Estimates for ideal, clean interfaces

orthorhombic ZrGe2 (001)/rhombohedral Ti2O3 (11-20) stack by ML-predicted r2SCAN+rVV10 => interfacial work of separation 1.4 J m-2
Hf(0001) on Sn-ended CaSnO3(010) (orthorhombic perovskite structure) by ML-predicted r2SCAN+rVV10 (remark: this method failed a lab check: a work of adhesion's change between two substrates) => interfacial work of separation 5 J m-2
P-3m1 PdTe2(0001) on Fm-3m Ag(110) by ML-predicted r2SCAN+rVV10 => interfacial work of separation 1.4 J m-2
hexagonal NdGa2 (10-11)/orthorhombic LaYO3 (100) stack by ML-predicted r2SCAN+rVV10 (remark: this method failed a lab check: work of separation) => interfacial work of separation 1.5 J m-2
half-Heusler YNiSb (100)/B3 AlSb (110) stack by ML-predicted r2SCAN+rVV10 => interfacial work of separation 1.3 J m-2
trigonal HfTe2 (0001)/rhombohedral RbSmO2 (10-14) stack by ML-predicted r2SCAN+rVV10 (remark: this method failed a lab check: work of separation) => interfacial work of separation 0.5 J m-2
P21/m HfSe3(001) on Pnma GdAlO3(001) by ML-predicted r2SCAN+rVV10 => interfacial work of separation 0.6 J m-2
cubic Ir (100)/MgCu2-type YPt2 (111) stack by ML-predicted r2SCAN+rVV10 => interfacial work of separation 5 J m-2
tetragonal Ti5Se4 (110)/hexagonal Sc5Ge3 (0001) stack by ML-predicted r2SCAN+rVV10 => interfacial work of separation 1.7 J m-2
orthorhombic PtGe2 (110)/cubic NiAl (110) stack by ML-predicted r2SCAN+rVV10 => interfacial work of separation 2.3 J m-2
B2 NdZn (100)/monoclinic Ir4Si5 (001) stack by ML-predicted r2SCAN+rVV10 => interfacial work of separation 3.4 J m-2
trigonal MgBe2N2 (0001)/rhombohedral MgPdF6 (0001) stack by ML-predicted r2SCAN+rVV10 => interfacial work of separation 2.8 J m-2
bct In (101)/rhombohedral CuAlO2 (11-20) stack by ML-predicted r2SCAN+rVV10 (remark: this method failed a lab check: work of separation) => interfacial work of separation 0.8 J m-2
Fddd TiSi2(001) on I41/amd BaCu2O2(001) by ML-predicted r2SCAN+rVV10 (remark: this method failed a lab check: work of separation) => interfacial work of separation 2 J m-2
3C-Ag (111)/cubic CsF (100) stack by ML-predicted r2SCAN+rVV10 (remark: this method failed a lab check: work of separation) => interfacial work of separation 0.3 J m-2
NiAs-type RhTe (10-11)/orthorhombic CaTi2O4 (001) stack by ML-predicted r2SCAN+rVV10 => interfacial work of separation 1.5 J m-2
tetragonal TaP (001)/trigonal ZrTe2 (0001) stack by ML-predicted r2SCAN+rVV10 => interfacial work of separation 2 J m-2
Pnma PrScO3(101) on Fm-3m Ba2MgWO6(100) by ML-predicted r2SCAN+rVV10 => interfacial work of separation 2.5 J m-2
cubic ScAl3 (111)/cubic LaMg (110) stack by ML-predicted r2SCAN+rVV10 => interfacial work of separation 2 J m-2
cubic RuAl (110)/orthorhombic BaPd (010) stack by ML-predicted r2SCAN+rVV10 => interfacial work of separation 1.9 J m-2
hexagonal Ho (0001)/cubic NbC (100) stack by ML-predicted r2SCAN+rVV10 => interfacial work of separation 3 J m-2
α-Ti3SiC2 (0001)/body-centered cubic Nb (110) stack by ML-predicted r2SCAN+rVV10 => interfacial work of separation 4.8 J m-2
orthorhombic V3B4 (001)/orthorhombic IrGe (001) stack by ML-predicted r2SCAN+rVV10 => interfacial work of separation 4.3 J m-2
body-centered cubic W (110)/orthorhombic Ni2Si (001) stack by ML-predicted r2SCAN+rVV10 => interfacial work of separation 4.9 J m-2
Pm-3m TbZn(110) on P42/mnm TiO2(101) by ML-predicted r2SCAN+rVV10 (remark: this method failed a lab check: work of separation) => interfacial work of separation 2.3 J m-2
orthorhombic VB (010)/rhombohedral Bi (0001) stack by ML-predicted r2SCAN+rVV10 => interfacial work of separation 2.1 J m-2
hexagonal PbI2 (0001) [4H polytype]/orthorhombic CsCuO (110) stack by ML-predicted r2SCAN+rVV10 => interfacial work of separation 0.2 J m-2
La (111)/YSi (010) (CrB structure) interface by ML-predicted r2SCAN+rVV10 (remark: this method has passed no lab check, and failed one on pairs that react) => interfacial work of separation 1.8 J m-2
cubic Ir3Ge7 (110)/monoclinic SrBi2O4 (100) stack by ML-predicted r2SCAN+rVV10 (remark: this method failed a lab check: work of separation) => interfacial work of separation 0.7 J m-2
tetragonal AgLaOS (001)/orthorhombic SrHfO3 (010) stack by ML-predicted r2SCAN+rVV10 => interfacial work of separation 1.4 J m-2
body-centered cubic Li (100)/tetragonal Nb21S8 (100) stack by ML-predicted r2SCAN+rVV10 => interfacial work of separation 1.9 J m-2
orthorhombic RuSb2 (110)/hexagonal WSe2 (0001) stack by ML-predicted r2SCAN+rVV10 => interfacial work of separation 0.3 J m-2